Estimated by a model fitted to DFT

[ML-r2SCAN] SiC (silicon carbide) (F-43m), vacancy-mediated Cr diffusion on the C sublattice, 3C, neutral charge state: migration barrier = 5.71 eV
[ML-estimated r2SCAN] HfSiO4 (hafnium silicate) (I4_1/amd), interstitial Mn diffusion, zircon-type, 1+ charge state: migration barrier = 0.61 eV